Read every value below as a machine-learned estimate of what the stated method would give, not as a calculation or measurement. Some random noise has been added.

In this work, the interfacial work of separation for Be(0001)/B-terminated NbB2(0001) with 6.9e14 atoms/cm² of F between film and substrate (remark: not checked against measurements) at the surrogate r2SCAN meta-GGA level is about 1.9 J m⁻².
Evaluating the relaxed work of separation (cost per unit area of detaching the film, with the impurity on the more favourable face) for a layer of W(110) on a substrate of Nb2O5(111) with N at 0.29 monolayer coverage sandwiched between them (remark: this method failed a lab check: a work of adhesion's change between two substrates) with surrogate r2SCAN+rVV10 gives 1.5 J m⁻².
For an interface holding a sheet density of 1.4e15 S atoms per cm² between Ni(001) and PtCoO2(01-12) (remark: not checked against measurements), surrogate r2SCAN meta-GGA gives the work of adhesion (energy per area to part the interface into relaxed surfaces, leaving the impurity where the energy is lower) as 0.6 J m⁻².
The relaxed work of separation obtained with surrogate r2SCAN+rVV10 for the Cd(0001)/B-terminated Mo2B(001) stack with F impurities at 4.1e14 cm⁻² between the layers (remark: this method has passed no lab check, and failed one on pairs that react) is 1.59 J m⁻².
